Machine-learning estimates, not calculations

Within estimated r²SCAN+rVV10, an orthorhombic PtSi(101)/tetragonal MgF2(110) stack (remark: this method failed a lab check: work of separation) is found to have a W_sep of 0.57 J m⁻². Within estimated r²SCAN+rVV10, a tetragonal Cu2CdGeSe4(103)/β-K2SO4(100) stack is found to have a W_sep of 0.33 J m⁻². Within estimated r²SCAN+rVV10, the Si-terminated X1 oxyorthosilicate-structured La2SiO5(010)–Ce(001) interface (remark: this method failed a lab check: a work of adhesion's change between two substrates) is found to have a W_sep of 1.15 J m⁻². Within estimated r²SCAN+rVV10, Pnma Ca3AsN(100) on R-3m CuRhO2(10-14) is found to have a W_sep of 2.25 J m⁻². Within estimated r²SCAN+rVV10, the antifluorite-structured Na2O(111)–Ag(001) interface (remark: this method failed a lab check: a work of adhesion's change between two substrates) is found to have a W_sep of 0.54 J m⁻². a cubic C(100)/monoclinic LaNbO4(22-1) stack was studied in estimated r²SCAN+rVV10, where its W_sep equals 1.76 J m⁻². Within estimated r²SCAN+rVV10, a cubic BaO(100)/cubic InAs(100) stack is found to have a W_sep of 0.71 J m⁻². Within estimated r²SCAN+rVV10, P63/mmc Ti(10-11) on Pmn21 Ag3PSe4(010) (remark: this method failed a lab check: work of separation) is found to have a W_sep of 3.2 J m⁻². Pm-3m ZrRh3(110) on Pm-3m Sc3InN(110) was studied in estimated r²SCAN+rVV10, where its W_sep equals 3.94 J m⁻². Within estimated r²SCAN+rVV10, the Ta-terminated TaN(0001) (ε-TaN type)–Y(0001) interface (remark: this method has passed no lab check, and failed one on pairs that react) is found to have a W_sep of 4.13 J m⁻². a tetragonal SrGa4(112)/cubic LaPd3(110) stack was studied in estimated r²SCAN+rVV10, where its W_sep equals 2.64 J m⁻². Within estimated r²SCAN+rVV10, Pbcm TlF(100) on P-3m1 La2O3(01-11) is found to have a W_sep of 0.39 J m⁻².